At the ML-r2SCAN+rVV10, without spin-orbit coupling, over all directions level, Sn(OH)F (space group P212121) shows a mean electron mass of 0.97 m_e. At the ML-r2SCAN level, LiMg2BS4 (space group Pmn21) shows a mean electron mass of 0.64 m_e. According to ML-r2SCAN, Yb2AlZn2BiCl16 (space group P-1) has a mean electron mass of 41 m_e. At the ML-r2SCAN+rVV10 level, Zr6H9N3S3 (space group P63/m) shows a mean electron mass of 0.87 m_e. At the ML-r2SCAN level, BaSrInTaO6 (space group R3) shows a mean electron mass of 0.95 m_e. At the ML-r2SCAN+U level, Rb3Co2PaO6 (space group P23) shows a mean electron mass of 7.1 m_e. According to ML-r2SCAN, CaZrF6 (space group Fm-3m) has a mean electron mass of 5.8 m_e. At the ML-r2SCAN+rVV10 level, Na2NbCl6 (space group Fm-3m) shows a mean electron mass of 2.53 m_e. According to ML-r2SCAN+U, LaBi3Cr4O12 (space group Pm) has a mean electron mass of 1.05 m_e. According to ML-r2SCAN, PrLu3Ni2Ge2S10 (space group Cmce) has a mean electron mass of 1.50 m_e. According to ML-r2SCAN, RbLi6(BO3)2F (space group Pnma) has a mean electron mass of 0.62 m_e. According to ML-r2SCAN+rVV10, Cs2LiInBr6 (space group Fm-3m) has a mean electron mass of 0.38 m_e. At the ML-r2SCAN+rVV10 level, NaTaCl6 (sodium tantalum chloride) (space group P21/c) shows a mean electron mass of 4.9 m_e. According to ML-r2SCAN+U+rVV10, Ba2MnTiO6 (space group Fm-3m) has a mean electron mass of 0.71 m_e. According to ML-r2SCAN+U, Cu2AlV3O8 (space group R-3m) has a mean electron mass of 5.5 m_e. According to ML-r2SCAN+rVV10, Zr2TiO6 (space group C2/m) has a mean electron mass of 2.13 m_e. At the ML-r2SCAN+rVV10 level, K3NbTe2O5F8 (space group P-1) shows a mean electron mass of 3.9 m_e. At the ML-r2SCAN level, Ca3TiAl2TeO11 (space group C2/m) shows a mean electron mass of 1.65 m_e. At the ML-r2SCAN+U level, Cu5Cr3O12Cl (space group P63) shows a mean electron mass of 8.1 m_e. At the ML-r2SCAN level, Li3YN2 (space group Ibam) shows a mean electron mass of 0.47 m_e. At the ML-r2SCAN level, Na3Cd3Bi4As3O18 (space group Pnma) shows a mean electron mass of 0.73 m_e. According to ML-r2SCAN, FrScF6 (space group R-3) has a mean electron mass of 21.7 m_e. According to ML-r2SCAN, Rb3Cd2F7 (space group I4/mmm) has a mean electron mass of 0.53 m_e. According to ML-r2SCAN, Ba2Sr2CaPb5O15 (space group Pm) has a mean electron mass of 0.267 m_e.